These calculated values have been blurred a little, so none is exact.

Approximate HSE06 predicts the binding energy of the complex (E<sub>F</sub> at midgap, isolated defects minus complex) for Mg on Ga's site next to a vacancy of Ga in wurtzite GaN (P63mc) (remark: Mg_Ga–v_Ga can rearrange into a lower defect) to be -0.27 eV.
For the (3+/2+) charge transition level above the VBM for a pair made of an aluminum substitutional on silicon and a sulfur substitutional on oxygen in low quartz (silicon(IV) oxide) (remark: Al_Si–S_O(+3) may not be converged), the approximate r2SCAN value is about -0.60 eV.
For cuprite Cu<sub>2</sub>O (110) grown on rock-salt MgO (100), the interfacial work of separation expected from approximate r2SCAN+rVV10 is about 1.01 J/m².
For Ca dissolved in Ru at 600 K, the Gibbs energy of GB segregation at the approximate r2SCAN level of theory is about -1.07 eV.
If approximate HSE06 is used for a pair made of a nitrogen substitutional on oxygen and a titanium substitutional on zirconium in baddeleyite (zirconium(IV) oxide), the resulting binding energy of the complex (neutral defects, isolated defects minus complex) is about 0.54 eV.
System: a bilayer with HfSSe on top of MoSeTe (remark: unreliable, as it has next to no gap; this method failed a lab check: barrier for holes); functional: approximate r2SCAN+rVV10 with HSE06 band edges; barrier height for holes going from the bottom layer to the top layer: 1.25 eV.
The predicted barrier height for holes going from the first layer to the second layer for β-Al1.25Ga0.75O3/β-AlGaO3 on β-Al1.25Ga0.75O3(−201) (remark: this method failed a lab check: barrier for holes), using approximate dielectric-dependent hybrid + SOC, is about -0.21 eV.
The entry for Tl in Cu at 650 K records the approximate r2SCAN Gibbs energy of GB segregation as -0.61 eV.
The approximate r2SCAN+rVV10 with HSE06 band edges number for the barrier height for electrons going from the bottom layer to the top layer of a bilayer with BN on top of Bi<sub>2</sub>Te<sub>2</sub>S is about 4.3 eV.
When N migration by the vacancy mechanism in GaP (F-43m, zinc-blende, on P's site, paired with a vacancy of P, charge -1) is treated with approximate r2SCAN, the highest TS energy among impurity hops is about 1.67 eV.
The value we adopt for the approximate HSE06 (-/2-) charge transition level above the VBM of Si on Ga's site next to a vacancy of As in zinc-blende GaAs (F-43m) (remark: Si_Ga–v_As(-1) can rearrange into a lower defect; Si_Ga–v_As(-2) can rearrange into a lower defect; Si_Ga–v_As can rearrange into a lower defect; at or just beyond a band edge in HSE06) is about 1.30 eV.
The approximate r2SCAN+rVV10 with HSE06 band edges number for the barrier height for holes going from the bottom layer to the top layer of a bilayer with SnS<sub>2</sub> on top of CdI<sub>2</sub> (remark: this method failed a lab check: barrier for holes) is about 0.9 eV.
For the E<sub>mig</sub> along [0 1 0] of diffusion of interstitial bromine in gallium sesquioxide (C2/m, β-phase, singly positive), approximate HSE06 yields about 0.07 eV.
Turning to a 2-fold supercell of the Σ5(210) GB in Cu containing C at interstitial position 3, the approximate HSE06 (Ansatz, on a learned potential's structure, mesh ang: 24) energy of segregation per defect amounts to -1.02 eV.
Result for double perovskite Ca<sub>3</sub>WO<sub>6</sub> (010) covered by hexagonal WB<sub>2</sub> (0001) (remark: this method failed a lab check: a barrier's change between two metals on one substrate), approximate r2SCAN+rVV10 with HSE06 band edges level, p-type Schottky barrier height: about 3.83 eV.
Modelling CoW on amorphous ZrO2 (remark: a learned potential made the glass) with approximate r2SCAN, one finds that the work per unit area to separate the interface without relaxation is 2.96 J/m².
The approximate dielectric-dependent hybrid + SOC number for the barrier height for electrons going from the first layer to the second layer of the interface of SrGeO<sub>3</sub> with NaTaO<sub>3</sub>, (001) orientation, at the in-plane lattice constant of SrTiO<sub>3</sub> (remark: this method failed a lab check: barrier for electrons) is 1.77 eV.
Based on approximate r2SCAN, the minimum computed energy of the pair at 4.47 Å relative to the pair at its shortest separation (total charge -4) for a pair made of a carbon substitutional on oxygen and a magnesium substitutional on zirconium in monoclinic zirconium(IV) oxide is estimated at about -0.85 eV.
